Approximate values: calculated results with some random noise added.

Within the approximate r²SCAN+rVV10 with HSE06 band edges approximation, the valence band offset ΔEv (positive if lower in the top layer) for a WSeS/phosphorene heterobilayer (remark: this method failed a lab check: barrier for holes) takes the value about 0.57 eV.
The approximate HSE06 result for the binding energy Eb (positive = bound) for Fermi level at the conduction band minimum of the vacancy–Ca complex (V(Al)–Ca(Al)) in alpha-Al2O3 (remark: Ca_Al–v_Al(-4) may not be converged; Ca_Al–v_Al can rearrange into a lower defect; v_Al can rearrange into a lower defect) is -0.3 eV.
Approximate r²SCAN puts the 3D migration energy barrier Em for Pd(i) migration in Y2O3 (Ia-3, No. 206, bixbyite, charge state 0) at 0.21 eV.
Result for a ScPd/GaAs(100) stack (remark: this method failed its lab check), approximate r²SCAN with HSE06 band edges level, hole injection barrier: about 1.05 eV.
For Ge on (001)-oriented Si0.25Ge0.75 with Pb occupying Ge or Si lattice sites at the interface (1.59×10¹⁴ atoms/cm²) (remark: the alloy is an ordered stand-in), the energy of segregation to the interface from within Si0.25Ge0.75 at the approximate r²SCAN level of theory is 0.05 eV.
Result for the interface of PbTi0.5Hf0.5O3 with CaHf0.25Zr0.75O3 grown on PbHf0.5Ti0.5O3(001) (remark: this method failed a lab check: barrier for electrons), approximate dielectric-dependent hybrid+SOC level, conduction band offset ΔEc (positive if lower in the first layer): about 1.5 eV.
